Estimates from a network trained on simulations for possibly hypothetical materials (not simulated directly).

ML-DFT-r2SCAN predicts that a (0 0 1) slab of Hf3PdZn3 in Cmcm has a vacuum work function of 4.2 eV.

ML-DFT-r2SCAN gives the (10-10) surface of Ti3Ag4Al2 in P-3m1 a vacuum work function of 4.2 eV.

ML-r²SCAN+rVV10 gives the (10-10) surface of Rh3TeS2 in P63/mmc a vacuum work function of 5.0 eV.

ML-DFT-r2SCAN predicts that a (1 0 3) slab of SrAu2SnAl in P4/nmm has a vacuum work function of 3.8 eV.

ML-DFT-r2SCAN predicts that a (2 2 1) slab of DyV3 in Pm-3m has a vacuum work function of 3.3 eV.

ML-DFT-PBEsol gives a (2 1 1) slab of Nb3Si in Pm-3n a vacuum work function of 3.9 eV.

ML-r²SCAN+rVV10 gives a (1 1 1) slab of Ac3InN in Pm-3m a vacuum work function of 3.2 eV.

ML-DFT-r2SCAN gives a (1 0 7) slab of Nb5V2 in I4/mmm a vacuum work function of 4.3 eV.

ML-DFT-r2SCAN gives the (105) surface of Y6Sc9Sb10Se5 in Immm a vacuum work function of 3.5 eV.

ML-DFT-r2SCAN gives a (2 0 1) slab of Er2V12Si3C in P4/mmm a vacuum work function of 3.8 eV.

ML-r²SCAN+rVV10 predicts that a (21-30) slab of AcIn3 in P63/mmc has a vacuum work function of 3.5 eV.

ML-DFT-r2SCAN predicts that the (110) surface of Ti2Ni2Pt in P4/mbm has a vacuum work function of 4.3 eV.

ML-DFT-r2SCAN predicts that a (1 1 0) slab of Sn2Mo3 in I4/mmm has a vacuum work function of 4.4 eV.

ML-DFT-r2SCAN gives a (1 1 0) slab of Y2MgRuC in P4/mmm a vacuum work function of 3.0 eV.

ML-r²SCAN+rVV10 gives a (3-1-21) slab of SiAl in R-3 a vacuum work function of 4.4 eV.

ML-DFT-r2SCAN predicts that a (0 2 1) slab of MgPdFe4 in Cmcm has a vacuum work function of 3.8 eV.